C11H12ClF3N2O2IrS (P-1) by ML-r2SCAN+rVV10 -> electron effective mass 12.2 m_e
Rb2HfO3 (P-3), (10-10) surface by ML-r2SCAN+rVV10 -> ionization potential 3.41 eV
TiO2(110) [P4_2/mnm] covered by VN(100), fit 2 by ML-r2SCAN+rVV10 (remark: this method failed a lab check) -> work of separation 1.06 J/m²
V2C(110)/YNiBi(110) by ML-r2SCAN+rVV10 with HSE06 band edges (remark: this method failed a lab check) -> electron barrier 0.24 eV
In0.5Ga0.5As0.9375P0.0625/In0.125Al0.875As0.625Sb0.375 on InP(110) by ML-HSE06 + SOC (remark: this method failed a lab check) -> electron barrier from the first layer into the second 0.87 eV
a-(Bi0.79Al0.11Y0.1)2O3 by ML-r2SCAN+rVV10 (remark: a learned potential made the glass) -> density 7.72 g/cm³
TcZr2Sb4O16 (R3m) by ML-HSE -> electronic permittivity 4.04
KYbN4H8 (C2/c) by ML-r²SCAN -> predicted band gap 0.65 eV
BL Nb2PtS6 by ML-r2SCAN+rVV10 (remark: this method failed a lab check) -> work of separation 0.352 J/m²
ScMgKCl6 (P-31c) by ML-r2SCAN+rVV10 -> hole mass 7.2 m_e
InGaP2(110) contacted by Be2Fe by ML-r²SCAN -> interface energy 1.71 J/m²
CaBi2O7B2 (P6_3/m) by ML-G0W0 with spin-orbit coupling -> predicted band gap 4.21 eV
Pt3Sn(111) on a calcite-structured MgCO3(10−14) substrate by ML-r2SCAN+rVV10 (remark: this method failed a lab check) -> work of separation 0.50 J/m²
Zn3BeTe4 (I-42m), Sr on Be's site, in the growth that favours it most by ML-r2SCAN+rVV10 with HSE06 band edges (remark: further charges may be stable) -> formation energy with Fermi level in mid gap 2.16 eV
Ni5Co6V4O24 (Cmc2_1) by ML-r2SCAN+U -> electron effective mass 8.0 m_e
AlP(100)/BaAu2P4(001) by ML-r2SCAN+rVV10 with HSE06 band edges -> valence offset (film less substrate) -1.01 eV
a-Te16.7Si12.9La4.4O65.9 by ML-r2SCAN+rVV10 (remark: a learned potential made the glass) -> formation energy -2.13 eV/atom
Tc2BaN (P-6m2) by ML-r²SCAN -> shear modulus 50 GPa
In2AsP(001) contacted by TiGa3 by ML-r2SCAN with HSE06 band edges (remark: this method failed a lab check) -> electron barrier -0.06 eV
Sr on ZnO(10-10) by ML-r²SCAN -> interface energy -4.59 J/m²
LaFeB (P4/nmm), (112) surface by ML-r²SCAN -> work function 2.71 eV
Pr4Ga2O9 (P21/c) by ML-HSE -> static dielectric constant 15.3
Ru(0001)/monolayer Sb2Te3 contact by ML-r2SCAN+rVV10 -> unrelaxed work of separation 1.99 J/m²
a-Si34.7B3.9O33.8N27.6 by ML-r²SCAN (remark: a learned potential made the glass) -> static dielectric constant 5.62